Note: every value here is a machine-learned estimate of the named method's result; none was calculated or measured. Some random noise has been added.

The entry for the dopant-decorated vacancy P3V in diamond-cubic Ge (Fd-3m) with an interstitial Fe atom attached records the estimated HSE06 incremental binding energy (separate cluster and interstitial minus the combined complex, all neutral) as 4.0 eV.
Method: estimated r²SCAN; property: relaxed separation work; structure: CeO2 (111) (fluorite type) coated with In (101), with a sheet density of 1.3e15 H atoms per cm² at the boundary (remark: not checked against measurements); value: about 0.06 J/m^2.
Evaluating the Eb for neutral pair from neutral constituents (isolated defects minus complex) for the Cl–In complex (Cl_i–In_C) in C (Fd-3m) with estimated HSE06 gives about 3.0 eV.
With exchange and correlation described by estimated HSE06, the binding energy (positive if they attract) (between neutral defects) for the As_O-Hf_Be associate in wurtzite beryllium monoxide (P6₃mc) is 4.70 eV.
